Values estimated by a neural network for known or invented materials:

Within an ML model of a learned potential, amorphous Ge44Te56 is found to have a mass density (ρ) of 5.5 g/cc.

Within ML-r2SCAN+rVV10, CaCl2·2H2O in Pbcn, no. 60 is found to have a m_e* of 0.5 m₀.

Fe64NiSi63 in Pm-3m, no. 221 was studied in ML-DFT-r2SCAN, where its predicted E_gap equals 0.0 eV.

Tl2PbO4 in P-1, no. 2 was studied in ML-DFT-r2SCAN, where its m_e* equals 0.7 m₀.

Within ML-r2SCAN+rVV10, KBr in P2/m is found to have a hole effective mass m_h* of 2.8 m₀.

amorphous Ta0.6Si0.4O1.67N0.42 deposited on GaN was studied in ML-r2SCAN with hybrid band edges (remark: a learned potential made the glass; this method failed a lab check), where its CBM of the insulator relative to the semiconductor equals 1.3 eV.

Ca6Mg2O in Fm-3m, no. 225 was studied in ML-r2SCAN+rVV10, where its ΔH_f equals -0.7 eV atom⁻¹.

Within ML-DFT-r2SCAN, Ga3NpF6 in C2/m, no. 12 is found to have a m_e* of 0.7 m₀.